Estimates from a network trained on simulations for known or invented materials (not calculations)

With ML-r²SCAN with HSE06 band edges, we obtain for Ti$_{3}$Rh$_{5}$ on SiGe (100) (remark: this method failed a lab check) an electron barrier of 0.69 eV.
Calculations on F incorporated on the O sublattice ($\mathrm{F_{O}}$) in CsRbGa$_{2}$TaO$_{5}$(AsO$_{4}$) (P2$_{1}$) with ML-r²SCAN with HSE06 band edges (remark: further charges may be stable) yield a transition level above valence band (+1/0) of 3.75 eV.
With ML-DFT-r2SCAN, we obtain for MgGa3PoP5 (P1) an estimated band gap of 1.13 eV.
Calculations on Y$_{4}$RuRh$_{2}$ (I4/mmm) with ML-DFT-r2SCAN yield an estimated band gap of 0.00 eV.
Calculations on the (010) Bi$_{5}$Fe$_{2}$O$_{2}$ surface (Cmcm) with ML-r²SCAN+rVV10 yield a work function of 3.92 eV.
With ML-DFT-r2SCAN, we obtain for Co and Te on each other's sites in Co4TePd4W3O24 (R3m) (charge: 0) an energy to exchange two nearby atoms of 1.23 eV.
Calculations on a dilute Cu solute in Ru (P6$_{3}$/mmc) with ML-DFT-r2SCAN yield a heat of solution from its element of 0.90 eV.
Calculations on the (110) surface of Fe2NbIn (Fm-3m) with ML-DFT-r2SCAN yield a surface energy of 1.79 J/m2.
Calculations on CdMn7In16O32 (P-43m) with ML-r²SCAN+U yield a bulk modulus of 152 GPa.
Calculations on the (21-31) Tl$_{3}$SbTe$_{3}$ surface (R3m) with ML-r²SCAN+rVV10 yield a surface energy of 0.34 J/m2.
With ML-DFT-r2SCAN, we obtain for Ir and Zr on each other's sites in Zr$_{4}$IrC$_{3}$ (P6$_{3}$/mmc) (charge: 0) an energy to exchange two nearby atoms of 4.26 eV.
With ML-r²SCAN+rVV10, we obtain for LaY$_{2}$Bi$_{2}$BO$_{9}$ (R3) (remark: without LO-TO splitting) a top optical phonon of 954 cm-1.